amorphous niobium tantalum aluminum oxynitride (Nb0.62Ta0.26Al0.12O1.615N0.51) / ML-r²SCAN+rVV10 (remark: a learned potential made the glass) / energy of formation from the elements: -2.5 eV atom⁻¹
amorphous Si0.63Zr0.18Hf0.14Sr0.05Ox / ML-DFT (r2SCAN) (remark: a learned potential made the glass) / static relative permittivity: 8
amorphous Mg0.77Nb0.23Ox / ML-DFT (r2SCAN) (remark: a learned potential made the glass) / static relative permittivity: 14
yttrium scandium arsenide (YSc4As5) (space group Immm), (011) face / ML-DFT (r2SCAN) / Ead of C using r²SCAN: 3.7 eV
ML GaSe contacted by Ni(111) / ML-r²SCAN+rVV10 with HSE06 band edges (remark: this method failed a lab check) / Schottky barrier to the conduction band: 0.9 eV
Si/amorphous Ca0.8Al0.2O1.1 interface / ML-r²SCAN with hybrid band edges (remark: a learned potential made the glass; this method failed a lab check) / ΔEc (Ca0.8Al0.2O1.1 relative to Si): 1.4 eV
P6/mmm SrPd5(10-10) on Pmc21 InGaN2(010) [wurtzite (10-10)] / ML-r²SCAN+rVV10 with HSE06 band edges (remark: this method failed a lab check) / Schottky barrier to the conduction band: 0.4 eV
Li-doped Cu at 900 K / ML-DFT (r2SCAN) / intergranular segregation free energy: -0.2 eV